A fitted model's guesses for real and hypothetical materials (not simulated directly):

Compound & Symmetry & System & Theory & Result \\
\hline
Sm(SeO3)Cl & Pnma & (013) surface & ML-RPBE & adsorption energy of H by RPBE 0.89 eV \\
Li3Se4 & C2/m & (11-1) surface & an ML model of the study of adsorption in HSE06 (starting from r²SCAN's structures) & adsorption energy of CO by HSE06 -0.18 eV \\
Cu2MgIn & Fm-3m & (110) surface plane & an ML model of the study of adsorption in HSE06+D4 (starting from r²SCAN+rVV10's structures) & adsorption energy of O by HSE06+D4 -0.16 eV \\
MnFeP2 & Pmc21 & (110) surface & ML-r2SCAN & adsorption energy of S by r2SCAN -0.98 eV \\
KYHfS4 & Pmma & (011) surface plane & ML-RPBE & adsorption energy of O by RPBE 1.10 eV \\
NbWB2 & Pmmn & (111) surface & ML-RPBE & adsorption energy of H by RPBE -0.35 eV \\
Li4AgAu & Cm & (001) surface & an ML model of the study of adsorption in HSE06 (starting from r²SCAN's structures) & adsorption energy of O by HSE06 -1.54 eV \\
Sc6Fe2Ag & Immm & (100) surface plane & ML-RPBE & adsorption energy of C by RPBE 0.86 eV \\
Ta9Se11 & P63/m & (10-10) surface plane & ML-r2SCAN & adsorption energy of H by r2SCAN -1.35 eV \\
Sc4Ge7Cl & Cmcm & (130) surface & ML-r2SCAN & adsorption energy of H by r2SCAN -0.30 eV \\
ScCo2BN & Cmcm & (112) surface plane & an ML model of the study of adsorption in HSE06+D4 (starting from r²SCAN's structures) & adsorption energy of H2O by HSE06+D4 -1.02 eV \\
ZnSe & Cmcm & (010) surface & ML-RPBE & adsorption energy of S by RPBE 0.89 eV \\
Ni & Fmmm & (111) surface plane & ML-RPBE & adsorption energy of H by RPBE -0.38 eV \\
PtGeZn & P2/m & (001) surface plane & ML-r2SCAN & adsorption energy of H by r2SCAN -0.03 eV \\
RhPd3Bi8 & R-3 & (12-32) surface & ML-r2SCAN & adsorption energy of F by r2SCAN -0.39 eV \\
Nb2AlC & P63/mmc & (10-10) surface plane & ML-RPBE & adsorption energy of H by RPBE -0.54 eV \\
Ni2P & Fm-3m & (110) surface plane & ML-RPBE & adsorption energy of OOH by RPBE 3.54 eV \\
AgNb2Se4 & Cmcm & (170) surface plane & an ML model of the study of adsorption in HSE06 (starting from r²SCAN's structures) & adsorption energy of CO by HSE06 -0.98 eV \\
Ti2AlV2N2 & P4/mmm & (111) surface & ML-RPBE & adsorption energy of COOH by RPBE -1.71 eV \\
CaGa2O4 & Cmcm & (130) surface & an ML model of the study of adsorption in HSE06 (starting from r²SCAN's structures) & adsorption energy of CO by HSE06 -0.49 eV \\
Ti12InPt3N7 & P-6 & (21-30) surface plane & ML-RPBE & adsorption energy of H by RPBE -0.74 eV \\
Li2La2Nb3Te6O4 & Pna21 & (110) surface & ML-RPBE & adsorption energy of H by RPBE -0.29 eV \\
Ho3Ru2Se3 & Cmcm & (010) surface plane & ML-RPBE & adsorption energy of N by RPBE 0.45 eV \\
SmCu2Al & Pmma & (001) surface plane & ML-RPBE & adsorption energy of H by RPBE -0.45 eV \\
Ba16O15S & Im-3m & (111) surface plane & ML-RPBE & adsorption energy of CH3 by RPBE 1.16 eV \\
Sc6Zr2CN6 & Fm-3m & (221) surface plane & an ML model of the study of adsorption in HSE06 (starting from r²SCAN's structures) & adsorption energy of S by HSE06 -3.23 eV \\
PtRuO4 & Cmmm & (201) surface plane & ML-RPBE & adsorption energy of O by RPBE 1.71 eV \\
Hf2TiC3 & P-3m1 & (10-12) surface & ML-RPBE & adsorption energy of O by RPBE -0.04 eV \\
Ga15S19 & P63/m & (0001) surface plane & ML-RPBE & adsorption energy of H by RPBE -0.09 eV \\
Fe5Pt4 & I4/mmm & (110) surface plane & ML-RPBE & adsorption energy of H by RPBE -0.34 eV \\
H29C26 & Pmc21 & (111) surface plane & an ML model of the study of adsorption in HSE06+D4 (starting from r²SCAN's structures) & adsorption energy of O by HSE06+D4 1.37 eV \\
Pt3Sn & P63/mmc & (10-10) surface plane & ML-BEEF-vdW, on RPBE's structures & adsorption energy of O by BEEF-vdW 1.63 eV \\